According to ML-r²SCAN, the point defect Va<sub>Ta</sub><sup>0</sup> in Pd<sub>3</sub>Ta<sub>4</sub> (space group Fd-3m, No. 227) (under tantalum-rich conditions) has a formation energy of 2.24 eV.
According to ML-r²SCAN, the point defect Va<sub>Co</sub><sup>0</sup> in CoPdZnAl (space group P4mm, No. 99) (under cobalt-rich conditions) has a formation energy of 0.57 eV.
At the ML-r²SCAN level, the point defect Va<sub>Rh</sub><sup>0</sup> in TaRh<sub>3</sub> (space group Pm-3m, No. 221) (under rhodium-rich conditions) shows a formation energy of 2.99 eV.
At the ML-r²SCAN level, the point defect Va<sub>Ga</sub><sup>0</sup> in ordered Sc<sub>0.5</sub>Ga<sub>0.5</sub>N (space group P2/m, No. 10) (under gallium-rich conditions) shows a formation energy of 5.32 eV.
At the ML-r²SCAN level, a neutral Sn vacancy in Sc2SnSe (space group Cmcm) (Sn-rich) shows a formation energy of 1.97 eV.
At the ML-r²SCAN level, the point defect Va<sub>B</sub><sup>0</sup> in titanium diboride (TiB<sub>2</sub>) (space group P6/mmm, No. 191) (under boron-rich conditions) shows a formation energy of 3.51 eV.
According to ML-r²SCAN+U, a neutral O vacancy in FePO4 (space group C2) (O-rich) has a formation energy of 3.84 eV.
According to ML-r²SCAN, the point defect Va<sub>Sr</sub><sup>0</sup> in SrCoMnN<sub>2</sub> (space group Cmcm, No. 63) (under strontium-rich conditions) has a formation energy of 3.43 eV.